Values estimated by a neural network for real and hypothetical materials (not calculations):

ML-RPBE predicts that B3Mn2Sn(100) [Immm] has a ΔE_N (RPBE) of 0.0 eV.

ML-r2SCAN gives CaCu7As3Ir [P6322] a plasma frequency of 3.4 eV.

ML-r2SCAN predicts that Y3Nb on amorphous Al2O3 (remark: a learned potential made the glass; this method failed a lab check) has an eWF of 3.4 eV.

ML-r2SCAN with HSE06 band edges gives Ti on the Zr site (Ti_Zr) in ordered Zr0.5Ti0.5O2 [I41/a] (at the chemical potential limit most favorable to the defect) (remark: further charges may be stable) a ΔHf (EF = E_VBM + Eg/2) of 0.9 eV.

ML-r2SCAN+rVV10 predicts that melt-quenched amorphous In2O3–Al2O3–P2O5 (75 mol% In2O3, 15 mol% Al2O3, 10 mol% P2O5) (remark: a learned potential made the glass) has an elastic modulus (E) of 103 GPa.

ML-r2SCAN gives the Tc3Sn–a-ZrO2 interface (remark: a learned potential made the glass; this method failed a lab check) an eWF of 4.3 eV.

ML-r2SCAN+rVV10 gives ThRh3(100) [Pm-3m] on NaAlF4(010) [Cmcm] (remark: this method failed a lab check) a work of separation of 0.5 J m⁻².

ML-r2SCAN gives Ag3O4Ta(31-2) [C2/c] (from the bulk band edges) an ionization energy of 5.6 eV.

ML-r2SCAN+rVV10 predicts that Pd(111) deposited on ReB2(10−10) (remark: this method failed a lab check) has a work of separation of 4.7 J m⁻².

ML-r2SCAN with hybrid band edges predicts that the interface between a-B0.7Hf0.3O1.65 and 4H-SiC (remark: a learned potential made the glass; this method failed a lab check) has a conduction-edge offset (insulator relative to the semiconductor) of 2.1 eV.

ML-r2SCAN gives Co8Fe4Ge2Mn4Si [P-42m] an estimated VBM–CBM gap of 0.0 eV.

ML-r2SCANh predicts that Hg2Mg15Se15Te4Zn2 [P-1] has a static k value of 9.

ML-r2SCAN+U predicts that AuMgO2 [P63/mmc] (remark: without LO-TO splitting) has a top zone-centre optical mode of 670 cm⁻¹.

an ML model of the study of a defect (r2SCAN, against HSE06's band edges) predicts that an interstitial H atom (H_i) in O2Sn3Sr9 [P-3m1] (remark: further charges may be stable) has an E_f(defect) at EF = (EV + EC)/2 for the most favorable chemical potentials of 0.2 eV.

ML-r2SCAN+rVV10 with HSE06 band edges gives Sb(0001) on NaF(001) (rock salt structure) a Schottky barrier height for electrons of 4.8 eV.

ML-HSE06 on a learned potential's paths gives Tc migration by the vacancy mechanism in LaBiTc2O10 [P1] (charge: 2, path: the easiest) an activation barrier for hopping of 1.9 eV.